Calculated results with some random noise added

| compound | symmetry | system | theory | remark | result |
|---|---|---|---|---|---|
| monoclinic HfO2 | - | single Mg atom replacing Hf as a nearest neighbour of Sn substituting for Hf | approximate HSE06 | - | -2/-4 charge-state transition energy above the VBM 5.13 eV |
| beta-Ga2O3 | C2/m | S on the O sublattice paired with substitutional Al on the Ga site at nearest-neighbour distance | approximate HSE06 | Al_Ga–S_O(+6) can rearrange into a lower defect; Al_Ga–S_O(+6) may not be converged; the host may rearrange around Al_Ga–S_O(+4); the host may rearrange around Al_Ga–S_O(+6) | transition level above valence band (+6/+4) 0.66 eV |
| hafnon, HfSiO4 | - | complex of silicon at a hafnium site and a hafnium vacancy | approximate HSE06 | Si_Hf–v_Hf(-4) may not be converged | -2/-4 level, VBM-referenced 1.98 eV |
| zinc-blende GaAs | - | N on As's site next to Te on As's site | approximate HSE06 | the host may rearrange around N_As–Te_As(-1); at or just beyond a band edge in HSE06 | ε(+1/-1) − E_V 1.9 eV |
| α-GaN | - | Sc_Ga-Ga_i pair | approximate HSE06 | Sc_Ga–Ga_i(+1) has rearranged away from the named sites; the host may rearrange around Sc_Ga–Ga_i(-1) | +1/-1 level, VBM-referenced 2.75 eV |
| alpha-Al2O3 | R-3c | Ga on Al's site next to Si on Al's site | approximate HSE06 | - | transition level above valence band (+1/-1) 6.95 eV |
| anatase TiO2 | - | complex of Mg replacing a Ti atom and a Mg atom occupying a Ti site | approximate HSE06 | the host may rearrange around Mg_Ti–Mg_Ti(-1) | transition level above valence band (-1/-4) 1.05 eV |
| rhombohedral LaAlO3 | R-3c | La vacancy | approximate HSE06 | - | ε(+2/+1) above the valence band maximum 0.3 eV |
| cubic diamond (C) | - | nitrogen in place of one carbon atom paired with a N_C substitution | approximate HSE06 | - | transition level above valence band (+1/0) 1.63 eV |
| β-Si3N4 | - | C on N's site next to Ti on Si's site | approximate HSE06 | - | location of ε(+1/0) above the valence band edge 1.19 eV |
| zinc-blende CdTe | F-43m | As on Te's site next to Cl on Te's site | approximate HSE06 | the host may rearrange around As_Te–Cl_Te(+2) | +2/0 thermodynamic level (from VBM) 0 eV |
| α-quartz SiO2 | P3221 | complex of magnesium replacing a silicon atom and substitutional magnesium on the silicon sublattice | approximate HSE06 | Mg_Si–Mg_Si can rearrange into a lower defect | 0/-1 ionization level above the VBM 3.31 eV |
| HfZrO4 | Pc | Ga_Hf-Si_Hf complex, an ordered alloy | approximate HSE06 | some electrons of Ga_Hf–Si_Hf(-3) may be the host's own | ε(-1/-3) referenced to the valence band edge 4.39 eV |
| diamond cubic Si | Fd-3m | C interstitial directly beside Sb at a site normally held by Si | approximate HSE06 | - | energy of the +1/0 transition above the valence band top 0.34 eV |
| zinc-blende ZnSe | - | vacant zinc site next to a vacancy on the zinc site | approximate HSE06 | v_Zn–v_Zn(0) can rearrange into a lower defect; the host may rearrange around v_Zn–v_Zn(0); v_Zn–v_Zn can rearrange into a lower defect | location of ε(0/-2) above the valence band edge 0.97 eV |
| 4H-SiC | P63mc | complex of B replacing a Si atom and a Mg_Si substitution | approximate HSE06 | B_Si–Mg_Si can rearrange into a lower defect | +1/0 ionization level above the VBM 0.48 eV |
| 2H-MoS2 | P63/mmc | W on the Mo site beside F at a S site | approximate HSE06 | - | 0/-1 ionization level above the VBM 1.47 eV |
| cubic ZnTe | - | V_Te vacancy paired with a H_i interstitial | approximate HSE06 | the host may rearrange around v_Te–H_i(-1); v_Te–H_i can rearrange into a lower defect | +1/-1 thermodynamic level (from VBM) 1.14 eV |
| 2H-WSe2 | P63/mmc | vacancy on the W site | approximate HSE06 | - | (0/-1) level measured from the valence band maximum 0.41 eV |